Estimates, from a fitted model

For each compound: ML-estimated shear modulus [GPa]; ML-estimated enthalpy of formation [eV/atom]; ML-estimated atomic volume Ω [Å³]
Eu3NaS24Sb13 is 18 -0.64 24.3
MgO6Sn2Sr is 90 -2.51 12.14